Throughout this document, values are a machine-learned model's estimates of what the named functional would produce, not calculations or measurements. Some random noise has been added.

ML-predicted r2SCAN+rVV10 relaxed interfacial work of separation for Au (111)/KCl (001) with 9.4 atoms of B per square nanometre between film and substrate (remark: this method failed a lab check: a work of adhesion's change between two substrates): 0.4 J m⁻².
In this work, the relaxed separation energy per unit area for a layer of Al3Sc (111) on a substrate of HfSi (210) with 4.7 B atoms per square nanometre sandwiched between them (remark: this method has passed no lab check, and failed one on pairs that react) at the ML-predicted r2SCAN+rVV10 level is 2.3 J m⁻².
We consider S on O's site next to interstitial Sc in cubic Y2O3 (Ia-3), for which the ML-predicted HSE06 binding energy (positive if they attract) (between neutral defects) is about 0.6 eV.
The value we adopt for the ML-predicted r2SCAN+rVV10 relaxed film-substrate work of separation of RuAl (110) in contact with Sr-terminated SrZrO3 (101) across an interface containing 13.4 atoms of H per square nanometre (remark: this method failed a lab check: a work of adhesion's change between two substrates) is about 0.9 J m⁻².
